ML estimates for real and hypothetical materials (not first-principles results):

* Cu$_2$Al$_2$Te$_3$Sr [C2]: ML-r2SCAN and r2SCAN+rVV10 static dielectric constant 13.0
* TiO$_2$ [Imma], O_Ti–Ti_O double antisite, charge: 0: ML-r²SCAN swap energy ΔE$_{swap}$ for two nearby atoms 9.83 eV
* PdSiSe [Pca2$_1$]: ML-HSE06 with spin-orbit coupling where it matters, averaged at 300 K, over all directions direction-averaged hole mass from HSE06 0.35 m₀
* Pt (110) (Fm$\bar{3}$m) on top of LaRh (010) (Cmcm): ML-r2SCAN+rVV10 (remark: this method failed a lab check) W$_{sep}$ 3.94 J m⁻²
* a-Ga$_{10}$Ge$_{14}$Se$_{10}$S$_{66}$ (at.%): ML-HSE06 (remark: a learned potential made the glass) predicted band gap excluding tail states 2.55 eV
* a-Ge$_{12}$Sb$_{20}$Se$_{68}$ (at.%): ML-r2SCAN+D3 (remark: a learned potential made the glass) E$_{form}$ -0.15 eV per atom
* amorphous Si81K19 oxynitride with 16% N: ML-r2SCAN+rVV10 (remark: a learned potential made the glass) density 2.38 g cm⁻³
* Sr$_4$Sc$_3$Mn$_9$Zn$_{16}$ [P4/mmm]: ML-r²SCAN plasma frequency 2.59 eV